Fr4MnPdF8 (space group Cmc21) | ML-r2SCAN+U | rigidity modulus: 10.3 GPa
C12H16N6Zn (space group Fddd) | ML-r2SCAN+rVV10 | rigidity modulus: 5.3 GPa
V5Rh6Ga (space group Immm) | ML-r2SCAN meta-GGA | rigidity modulus: 103 GPa
Zr2Sc7Ir6Ru (space group P-62m) | ML-r2SCAN meta-GGA | rigidity modulus: 65 GPa
K6GaSb (space group P4/mmm) | ML-r2SCAN meta-GGA | rigidity modulus: 4.37 GPa
LaHf2N3 (space group Immm) | ML-r2SCAN meta-GGA | rigidity modulus: 116 GPa
Rb2Hf6P3Te6 (space group Amm2) | ML-r2SCAN+rVV10 | rigidity modulus: 26.2 GPa
LaPtBi (space group P2/m) | ML-r2SCAN+rVV10 | rigidity modulus: 31.1 GPa
Na2As7Se12 (space group C2/m) | ML-r2SCAN meta-GGA | rigidity modulus: 10.7 GPa
ThFe6Ge (space group Amm2) | ML-r2SCAN meta-GGA | rigidity modulus: 51 GPa
SrSn2Br6 (space group C2/m) | ML-r2SCAN meta-GGA | rigidity modulus: 5.1 GPa
Ba6GaFe6CoAg (space group I4/mmm) | ML-r2SCAN meta-GGA | rigidity modulus: 11.8 GPa